Machine-learning estimates, not calculations

[ML-predicted r2SCAN+rVV10] W(110) (Im-3m)/HfRu(111) (Pm-3m) junction: work of separation per unit area = 4.9 J m⁻²
[ML-predicted r2SCAN+rVV10] Pd(100) (Fm-3m)/YB₄(001) (P4/mbm) junction: work of separation per unit area = 3.9 J m⁻²
[ML-predicted r2SCAN+rVV10] CaZrO₃(010) (Pnma)/LiOH(001) (P4/nmm) junction: work of separation per unit area = 0.9 J m⁻²
[ML-predicted r2SCAN+rVV10] NdMg₂(111) (Fd-3m)/TiIr₃(111) (Pm-3m) junction: work of separation per unit area = 3.4 J m⁻²
[ML-predicted r2SCAN+rVV10] Mg(0001)/aluminium diboride-type YB₂(10−11) (remark: this method has passed no lab check, and failed one on pairs that react): interface separation energy = 1.6 J m⁻²
[ML-predicted r2SCAN+rVV10] Fdd2 Ag2O3(010) on P-31m PbSb2O6(11-20): work of separation per unit area = 1.8 J m⁻²
[ML-predicted r2SCAN+rVV10] Fm-3m HgF2(100) on R-3m NaHoS2(10-14): work of separation per unit area = 1.5 J m⁻²
[ML-predicted r2SCAN+rVV10] CoAl(110)/rock salt-type BaO(110) (remark: this method failed a lab check: a work of adhesion's change between two substrates): interface separation energy = 1.1 J m⁻²
[ML-predicted r2SCAN+rVV10] ZrSiS(001) (P4/nmm)/HfRu(110) (Pm-3m) junction: work of separation per unit area = 2 J m⁻²
[ML-predicted r2SCAN+rVV10] TbVO₄(100) (I4₁/amd)/GdVO₄(100) (I4₁/amd) junction: work of separation per unit area = 1.6 J m⁻²
[ML-predicted r2SCAN+rVV10] C2/m CoGe(001) on Pmmn CuTe(001): work of separation per unit area = 1.3 J m⁻²
[ML-predicted r2SCAN+rVV10] I41/amd Sn(110) on P42/mnm SnO2(110) (remark: this method failed a lab check: work of separation): work of separation per unit area = 1.3 J m⁻²